# Surrogate-model predictions for real and hypothetical materials (not simulated directly)

Calculations on a film of TaRh₃ on Cd₂SeTe(110) with ML-r²SCAN with HSE06 band edges (remark: this method failed a lab check) yield a hole Schottky barrier of 1.20 eV.
Calculations on ZrIr₃(111) [Pm3̄m] on a HfS₂(0001) [P3̄m1] substrate with ML-r²SCAN+rVV10 yield an interface dipole Δ of -0.35 eV.
Calculations on Zr₃Cd₃Ag₃Pd₂ (P6̄) with ML-r²SCAN yield a plasmonic quality factor −ε_1/ε_2 at 633 nm of 0.16.
With ML-r²SCAN+U and HSE06, we obtain for FeTl₂AlO₆ (P3̄m1) a frequency of the highest polar LO mode of 715 cm-1.
With ML-r²SCAN, we obtain for AuHfF₆ (P1̄) a stiffness coefficient c33 of 56 GPa.
Calculations on Mn₁₈Cr₁₈Ni₃P₂₃ (P3m1) with ML-r²SCAN yield an electronic DOS at the Fermi energy of 0.365 per eV per atom.
Calculations on SrMg₆Cu₂ (P4/mmm) with ML-r²SCAN yield a spin polarisation at the Fermi level of -1 %.
With ML-r²SCAN+rVV10, we obtain for NbGe₂(0001) [P6₂22] on a Ta₆S(100) [C2/c] substrate a Φ(film) − Φ(substrate) of 0.46 eV.
Calculations on C₁₂H₂₀O₂ (P2₁) with ML-r²SCAN+rVV10 yield a D_calc of 1.31 g/cm^3.
With ML-r²SCAN+U, we obtain for MgFeO₂ (R3̄m) a basal-plane hole effective mass of 8.8 m₀.
With ML-r²SCAN, we obtain for Ni₃Mo₃C₄ (P3̄m1) a maximum on-site magnetic moment of 0.46 μ_B.
With ML-r²SCAN+rVV10, we obtain for SrCaSi(100) [Pnma] on a CuInS₂(101) [I4̄2d] substrate a smallest cross-interface atomic separation of 2.33 angstrom.
With ML-r²SCAN, we obtain for W₄OsN (R3̄m) a tensile modulus of 438 GPa.
With ML-r²SCAN+U and HSE06, we obtain for MnGaAsO₆ (P4₂nm) a largest effective transverse piezoelectric coefficient of a clamped film of 0.146 C/m².
With ML-r²SCAN, we obtain for CuSc₄Se₈ (F4̄3m) a K/G of 3.57.
With ML-r²SCAN+rVV10, we obtain for LiNiGe₂ (Fm3̄m) an energy advantage of parallel spin alignment over the best alternative arrangement of 5 meV per magnetic atom.
Calculations on Mg₂AgPb₅ (I4/mmm) with ML-r²SCAN yield a minimum unscreened plasma energy over polarizations of 6.72 eV.
With ML-r²SCAN, we obtain for NaIn(SO₃)₂ (Pnma) a DOS effective mass m_d* of the conduction band of 1.83 m₀.
Calculations on P4/nmm PbClF(001) on Pcca BiGaO3(001) with ML-r²SCAN+rVV10 yield a smallest cross-interface atomic separation of 2.39 angstrom.
Calculations on Sr2Ir2InAg3 (Cm) with ML-r²SCAN yield a longitudinal sound velocity v_L of 3.28 km/s.
With ML-r²SCAN, we obtain for BaZn₂Al (Amm2) a stiffness coefficient c33 of 71 GPa.
With ML-r²SCAN, we obtain for Al₇GaAg₇GePd₁₆ (P4/mmm) a fraction of incident sunlight absorbed by an opaque specimen of 31.9 %.
Calculations on In₂SrO₄ (I4/mmm) with ML-r²SCAN yield an estimated direct gap E_g^dir of 2.19 eV.
Calculations on Sr₄Nd₂Cu₂W₃O₁₆ (P1) with ML-r²SCAN yield a lattice vibrational free energy at 50 K of 55.9 meV/atom.
With ML-r²SCAN, we obtain for the HfNbSn (112) surface (P4/nmm) an average surface stress (f_xx + f_yy)/2 (positive in tension) of 2.24 N/m.
Calculations on V5Ge3 (Pnma) with ML-r²SCAN yield a total magnetic moment per atom of 0.000 Bohr magnetons per atom.
Calculations on Sr₄LiB₂C₉ (Aem2) with ML-r²SCAN yield a ρ_0λ product of 38.5 ×10⁻¹⁶ Ω m².
With ML-r²SCAN+rVV10, we obtain for SiNbSe₄ (C2/m) a reflectance at the local minimum of the reflection spectrum of 26.1 %.
With ML-r²SCAN, we obtain for Zr₄CoSc (I422) a stiffness coefficient c66 of 26.1 GPa.
With ML-r²SCAN+U, we obtain for Ba2Ti2ZnC2O10 (C2) an estimated direct gap E_g^dir of 2.10 eV.
Calculations on Ba₃Al₈Ga₃ (C2/m) with ML-r²SCAN yield a reflectance at the local minimum of the reflection spectrum of 60.7 %.
With ML-r²SCAN, we obtain for ZrZn₂Ag (P4/mmm) a minimum unscreened plasma energy over polarizations of 4.66 eV.